Estimated by a model fitted to DFT

| Crystal | Functional | Ideal work of separation [J/m²] |
|---|---|---|
| ε-Cu15Si4(110) grown on tetragonal FePd(001) | estimated r2SCAN+rVV10 | 3.9 |